Rough figures, taken from calculations and perturbed at random

compound	symmetry	case	method	remark	triple acceptor level (3−/2−) above E$_{v}$ [eV]
monoclinic HfO$_{2}$	P2$_{1}$/c	C$_\text{O}$-Ta$_\text{Hf}$ pair	approximate HSE	at or just beyond a band edge in HSE06	5.84